A fitted model's guesses for real and hypothetical materials.

[ML-r2SCAN meta-GGA] amorphous Si91Li9 oxide (remark: a learned potential made the glass): static k value = 4.21
[ML-r2SCAN+rVV10 with HSE06 band edges] V8N(100) [P4_2/mnm]/Al2O3(100) [C2/m] (remark: this method failed a lab check): E_c − E_F at the interface = 1.69 eV
[ML-r2SCAN+rVV10] Pb(111) on Mo2N(101) (anti-anatase structure) (remark: this method failed a lab check): W_sep = 1.70 J/m2
[ML-r2SCAN+rVV10] TiAl(101) on B-ended ScB2(0001) (aluminium diboride structure) (remark: this method failed a lab check): W_sep = 5.64 J/m2
[ML-r2SCAN+rVV10 with HSE06 band edges] Co(0001) on LaInO3(010) (orthorhombic perovskite structure): E_c − E_F at the interface = 1.77 eV
[ML-r2SCAN+rVV10] melt-quenched amorphous In2O3-ZnO-WO3 (46 mol% In2O3 and 7.3 mol% WO3, balance ZnO) (remark: a learned potential made the glass): mass per unit volume = 6.65 g/cc
[ML-r2SCAN meta-GGA] triclinic NaLiSn2CO6 (space group P1): electron effective mass = 0.90 m₀
[ML-r2SCAN meta-GGA] RhIn on BeTe(001): interfacial energy = 0.79 J/m2
[ML-r2SCAN meta-GGA] tetragonal Hf5CoZn4 (space group P4/mmm): bulk modulus = 129 GPa
[ML-r2SCAN and r2SCAN+rVV10] tetragonal CuCd2BSe4 (space group I-42m): static dielectric constant = 10.8
[ML-r2SCAN+rVV10] amorphous Si58B22W20 oxide (remark: a learned potential made the glass): energy of formation from the elements = -2.66 eV/atom
[ML-r2SCAN meta-GGA] SrRuZn (space group P-62m): intraband plasma frequency = 2.82 eV
[ML-r2SCAN+rVV10] trigonal sodium superoxide (NaO2) (space group P-3m1): ΔE_f = -0.84 eV/atom
[ML-r2SCAN meta-GGA] GaGeO3 (space group P-31m), (10-11) surface: VBM depth below vacuum = 6.87 eV
[ML-HSE06 hybrid DFT] tetragonal Cd4BeSe5 (space group I-4), Se_Cd defect (remark: further charges may be stable): (+/0) charge transition level above the VBM = 0.48 eV
[ML-DD-r2SCANH with spin-orbit coupling] YSc3Zn2O9 (space group Fdd2): predicted bandgap energy = 4.72 eV
[ML-r2SCAN meta-GGA] glassy Si0.86Al0.08Ti0.06Ox (remark: a learned potential made the glass): form. energy = -2.94 eV/atom
[ML-r2SCAN+rVV10] monoclinic Cs3InS3 (space group C2/m): m_h = 6.6 m₀
[ML-r2SCAN with HSE06's shift] melt-quenched amorphous Ti0.5Si0.5OxNy (N/(N+O) = 0.5) (remark: a learned potential made the glass; this method failed a lab check): predicted Tauc bandgap E_g = 3.26 eV
[ML-r2SCAN+U] triclinic Fe3Ag3Ir2WO12 (space group P-1): shear modulus of elasticity = 36.6 GPa
[ML-r2SCAN meta-GGA] triclinic Cs3RbSb4S12 (space group P-1): static dielectric constant = 11.0
[ML-r2SCAN+rVV10] amorphous In78Y22 oxide (remark: a learned potential made the glass): mass per unit volume = 6.49 g/cc
[ML-r2SCAN meta-GGA] orthorhombic Ca5Zr3F22 (space group P2_12_12) (remark: without LO-TO splitting): highest-frequency Γ mode without LO–TO splitting = 584 1/cm
[ML-r2SCAN meta-GGA] orthorhombic CsMgPuS3 (space group Cmcm), neutral V_Cs defect, Cs-rich growth conditions: energy of formation = 3.20 eV